1. Al alloyed with C (T = 450 K): ML-r²SCAN Gibbs energy of GB segregation -0.51 eV
2. a-Ge0.19Si0.21S0.6: ML-r²SCAN (remark: a learned potential made the glass) static relative permittivity ε_r 7.6
3. Mg2CdSe3 in #36: ML-r2SCANh estimated band gap 3.14 eV
4. Cd2Zn2SeS3 in C2: ML-HSE06 estimated band gap 2.38 eV
5. GeHf3O8 in P1, Al on Hf's site, in the growth that favours it most: ML-r2SCAN with HSE06 band edges (remark: further charges may be stable) E_form (E_F at midgap) 0.72 eV
6. orthorhombic ZrGe2(010) on hexagonal LaBr3(10-11): ML-r2SCAN+rVV10 with HSE06 band edges (remark: this method failed a lab check) n-SBH 1.07 eV
7. Fr2GeF6 in #164: ML-evGW0 estimated band gap 11.00 eV
8. Au(001)/GeO2(0001) (quartz type): ML-r2SCAN+rVV10 with HSE06 band edges n-SBH 0.61 eV